| compound | space group | functional | ε_2 at 3 eV excluding the intraband (Drude) term |
|---|---|---|---|
| W₂MoAl₄Ge₂ | No. 5 | ML-r2SCAN | 15.8 |
| TiIrPt | No. 194 | ML-r2SCAN | 29.1 |
| Ba3Ag2Zn9 | Immm | ML-r2SCAN | 9.0 |
| BaLaRu₄ | No. 216 | ML-r2SCAN | 15.0 |
| Ti₈NbCo₄GePt₆ | No. 139 | ML-r2SCAN | 21.1 |
| YbNi₃Te₂ | No. 191 | ML-r2SCAN | 8.9 |
| Mg₄Pt₂SnP | No. 187 | ML-r2SCAN | 11.3 |
| Hf₃TiAl₈ | No. 160 | ML-r2SCAN | 18.7 |
| SrPt₉Sn₂ | No. 166 | ML-r2SCAN | 14.4 |
| Rh₂Al₉ | No. 44 | ML-r2SCAN | 23.0 |
| InLaSb | No. 8 | ML-r²SCAN+rVV10 | 14.9 |
| AsSe₂ | No. 63 | ML-r²SCAN+rVV10 | 19.2 |
| Hf₆Sc₄Ge₅Bi₄ | No. 13 | ML-r2SCAN | 15.2 |
| Ba₁₄LaZn₁₆Au | No. 12 | ML-r2SCAN | 6.22 |
| OsCo4 | C2/m | ML-r2SCAN | 21.5 |
| LaYIn₂ | No. 123 | ML-r2SCAN | 10.3 |
| RbInH | No. 166 | ML-r²SCAN+rVV10 | 6.50 |
| Sc₄TiTa₃N₈ | No. 166 | ML-r2SCAN | 2.23 |
| Pd2Pt2Zn3 | C2/m | ML-r2SCAN | 10.0 |
| Ca2ZnNi3Ge3Pt | Cm | ML-r2SCAN | 8.9 |
| Ru₂Fe₂Zn₃ | No. 12 | ML-r2SCAN | 17.4 |
| WCrTeSe₂S | No. 156 | ML-r²SCAN+rVV10 | 13.3 |
| CaCo₃Ga₂ | No. 191 | ML-r2SCAN | 10.2 |
| Zn₄Ni₁₅Bi₁₆Pd₅ | No. 3 | ML-r2SCAN | 14.7 |
| NdCoSi₂ | No. 63 | ML-r2SCAN | 12.1 |
| BaNi₃Cu₂ | No. 174 | ML-r2SCAN | 11.0 |
| YIrPtGe₂ | No. 129 | ML-r2SCAN | 11.3 |
| Pt₃AuAg₈ | No. 139 | ML-r2SCAN | 8.4 |
| Ta10Bi2Sb3Ru10 | Cm | ML-r2SCAN | 26.0 |
| Ti2ZrAg3 | Cmmm | ML-r2SCAN | 10.1 |
| Rh2AgGa3 | P4/mmm | ML-r2SCAN | 11.0 |
| LaMg₂CuAu₄ | No. 166 | ML-r2SCAN | 8.8 |